ML-r2SCAN and r2SCAN+rVV10 gives NaCl (space group Cmcm, #63) a static dielectric constant κ of 6.25.
ML-r2SCAN+rVV10 and HSE06 gives MnCa4Te5 (space group I-4, #82) a static dielectric constant κ of 6.36.
ML-r2SCAN and r2SCAN+rVV10 gives GaTeCl (space group Pnma, #62) a static dielectric constant κ of 8.3.
ML-HSE06 gives RuMoZn2AlYO9 (space group P-1, #2) a static dielectric constant κ of 19.7.
ML-r2SCAN predicts that Na2AgSb (space group F-43m) has a static dielectric constant κ of 25.8.
ML-r2SCAN predicts that Ga5Cu3C12N14 (space group P1) has a static dielectric constant κ of 6.07.
ML-r2SCAN+rVV10 predicts that MgLiCs2AsSe (space group C2/m, #12) has a static dielectric constant κ of 10.2.
ML-r2SCAN+U and HSE06 gives Ir4V6Ta5Lu6La9O45 (space group R3m, #160) a static dielectric constant κ of 25.8.
ML-r2SCAN gives MgGa2SiN4 (space group I-42m) a static dielectric constant κ of 9.0.
ML-r2SCAN and r2SCAN+rVV10 gives AuKO (space group I4/mmm, #139) a static dielectric constant κ of 6.17.
ML-r2SCAN gives CdBaPH (space group R-3m, #166) a static dielectric constant κ of 16.4.
ML-r2SCAN and r2SCAN+rVV10 predicts that HfInPSe6 (space group P21/m, #11) has a static dielectric constant κ of 12.0.
ML-r2SCAN and HSE06 gives AgBTeO6 (space group C2/c) a static dielectric constant κ of 9.9.
ML-HSE06 gives Cd2SiO4 (space group Pnma, #62) a static dielectric constant κ of 8.3.
ML-r2SCANh predicts that TaCsO2 (space group P63/mmc, #194) has a static dielectric constant κ of 12.7.
ML-r2SCAN and r2SCAN+rVV10 predicts that HfZnBaSe4 (space group Ama2, #40) has a static dielectric constant κ of 10.4.
ML-r2SCAN gives ZrMg2MoN4 (space group Pmn21) a static dielectric constant κ of 17.9.
ML-r2SCAN+U and HSE06 predicts that NiKPS4 (space group Pna21, #33) has a static dielectric constant κ of 6.8.
ML-r2SCAN and r2SCAN+rVV10 predicts that GaBa3Te4Cl (space group Pnma, #62) has a static dielectric constant κ of 13.2.
ML-PBEsol+U predicts that SrRbB3O6 (space group C2221, #20) has a static dielectric constant κ of 6.44.
ML-r2SCAN and r2SCAN+rVV10 gives Mo3Te2S4 (space group P-6m2) a static dielectric constant κ of 13.5.
ML-r2SCAN gives TiNbO3N (space group Imm2) a static dielectric constant κ of 54.6.
ML-HSE06 gives ZrCdGd2O6 (space group P21/c, #14) a static dielectric constant κ of 28.5.
ML-r2SCAN and r2SCAN+rVV10 gives WOBr4 (space group I4, #79) a static dielectric constant κ of 9.8.
ML-r2SCAN and r2SCAN+rVV10 predicts that RbYCdSe3 (space group Cmcm) has a static dielectric constant κ of 11.4.
ML-r2SCAN gives C7H14O6 (space group C2) a static dielectric constant κ of 3.98.
ML-r2SCAN+U+rVV10 and HSE06 gives MgI2 (space group R-3m, #166) a static dielectric constant κ of 6.9.
ML-r2SCAN predicts that YSbSe3 (space group P21/m, #11) has a static dielectric constant κ of 20.1.
ML-r2SCAN and r2SCAN+rVV10 predicts that Ag6TaNbSe8 (space group P-4m2) has a static dielectric constant κ of 5.55.
ML-r2SCANh predicts that GeW2Se4S (space group P3m1) has a static dielectric constant κ of 11.6.
ML-r2SCAN and HSE06 gives SrCuAs2O7 (space group P21/c) a static dielectric constant κ of 7.6.
ML-r2SCAN predicts that Ti3Sc2Ba4O14 (space group Pnna, #52) has a static dielectric constant κ of 42.0.